ML-r2SCAN gives FeMo3S4 in P-1 (at 300 K) a monoisotopic lattice thermal conductivity of 1.72 W/mK. ML-HSE06 + SOC gives In$_{0.6875}$Ga$_{0.3125}$P/In$_{0.0625}$Ga$_{0.9375}$As$_{0.4375}$P$_{0.5625}$ on a (001) AlAs$_{0.625}$P$_{0.375}$ substrate (remark: this method failed a lab check) a valence band offset E$_{v}$(first layer) − E$_{v}$(second layer) of -0.12 eV.